Approximate values from a learned model for known or invented materials

| Compound | Functional | Remark | Static k value |
|---|---|---|---|
| amorphous Zr92Al6B2 oxide | ML-r²SCAN | a learned potential made the glass | 23 |
| amorphous La<sub>69</sub>Ta<sub>24</sub>H<sub>7</sub> (2.418 g/cm3) | ML-r²SCAN | a learned potential made the glass | 18 |
| amorphous TeO<sub>2</sub>-BaO (25 mol% BaO, balance TeO<sub>2</sub>) | ML-r²SCAN | a learned potential made the glass | 17 |
| amorphous HfO<sub>2</sub>-SiO<sub>2</sub>-Al<sub>2</sub>O<sub>3</sub>-TiO<sub>2</sub> (20.1 mol% SiO<sub>2</sub>, 6.3 mol% TiO<sub>2</sub> and 5.8 mol% Al<sub>2</sub>O<sub>3</sub>, balance HfO<sub>2</sub>) | ML-r²SCAN | a learned potential made the glass | 14 |
| amorphous ZrO<sub>2</sub>-Al<sub>2</sub>O<sub>3</sub>-HfO<sub>2</sub>-SrO (24.7 mol% HfO<sub>2</sub>, 19.1 mol% SrO and 12.4 mol% Al<sub>2</sub>O<sub>3</sub>, balance ZrO<sub>2</sub>) | ML-r²SCAN | a learned potential made the glass | 17 |
| amorphous Ta<sub>2</sub>O<sub>5</sub>-ZrO<sub>2</sub>-HfO<sub>2</sub>-TiO<sub>2</sub> (27.3 mol% HfO<sub>2</sub>, 24.2 mol% Ta<sub>2</sub>O<sub>5</sub> and 19.9 mol% TiO<sub>2</sub>, balance ZrO<sub>2</sub>) | ML-r²SCAN | a learned potential made the glass | 21 |
| amorphous Ge29Si27Te28Se16 | ML-r²SCAN | a learned potential made the glass | 16 |
| amorphous Zn79In16La5 oxide | ML-r²SCAN | a learned potential made the glass | 14 |
| amorphous Al45Si25La22Hf8 oxide | ML-r²SCAN | a learned potential made the glass | 11 |
| amorphous N<sub>55</sub>P<sub>27</sub>C<sub>10</sub>B<sub>8</sub> (2.808 g/cm3) | ML-r²SCAN | a learned potential made the glass | 7.5 |
| amorphous TiO<sub>2</sub>-doped Ga<sub>2</sub>O<sub>3</sub> (16.5 mol% TiO<sub>2</sub>) | ML-r²SCAN | a learned potential made the glass | 12 |
| amorphous Nb<sub>2</sub>O<sub>5</sub>-Ta<sub>2</sub>O<sub>5</sub>-HfO<sub>2</sub> (31.9 mol% HfO<sub>2</sub> and 29.4 mol% Ta<sub>2</sub>O<sub>5</sub>, balance Nb<sub>2</sub>O<sub>5</sub>) | ML-r²SCAN | a learned potential made the glass | 20 |